Neither calculated nor measured, every value below is a machine-learned model's estimate of what the named method would find. Some random noise has been added.

We consider a layer of W(110) on a substrate of WSi2(101) (molybdenum disilicide structure) with 0.18 ML of C sandwiched between them (remark: this method has passed no lab check, and failed one on pairs that react), for which the ML-estimated r2SCAN+rVV10 relaxed work of separation (impurity left on the energetically preferred surface) is 4.3 J/m2.
For the work of separation (relaxed separated slabs minus the joined interface, per unit area, with the impurity on its preferred side) for the NiAl(110)/fluorite-type ThO2(111) interface after the addition of an amount of F equivalent to 0.81 ML (remark: this method failed a lab check: a work of adhesion's change between two substrates), the ML-estimated r2SCAN+rVV10 value is about 1.2 J/m2.
Turning to the Cu(001)/ruthenium diboride-type RuB2(110) junction incorporating O at 11.4 atoms per nm² (remark: not checked against measurements), the ML-estimated r2SCAN relaxed interfacial work of separation amounts to 1.0 J/m².
For reference, the ML-estimated r2SCAN+rVV10 relaxed film-substrate work of separation for Cu3Au(111)/CrB-type VB(101) with 0.17 ML of B between film and substrate (remark: this method has passed no lab check, and failed one on pairs that react) is about 3.6 J/m².
Modelling the Pd(001)/W-ended W2B(001) (CuAl2 structure) junction incorporating a sheet density of 4.9e14 Zr atoms per cm² (remark: this method has passed no lab check, and failed one on pairs that react) with ML-estimated r2SCAN+rVV10, one finds that the relaxed work of separation is 4.54 J/m².
The value we adopt for the ML-estimated r2SCAN relaxed work of separation (cost per unit area of detaching the film, with the impurity on the more favourable face) of an interface holding Mn at an areal density of 12.3 nm^-2 between W(110) and LaAlO3(10-14) (rhombohedral perovskite structure) (remark: not checked against measurements) is about 1.7 J/m2.
When Y(0001)/Ta2C(01-11) (anti-CdI2 structure) with a sheet density of 1.3e15 H atoms per cm² between film and substrate (remark: this method has passed no lab check, and failed one on pairs that react) is treated with ML-estimated r2SCAN+rVV10, the work of separation after relaxation is 2.7 J/m2.
The ML-estimated r2SCAN relaxed separation energy per unit area for Al(111) in contact with Ti-ended TiB2(0001) (aluminium diboride structure) across an interface containing N at an areal density of 9.0 nm^-2 (remark: not checked against measurements) is 2.41 J/m².
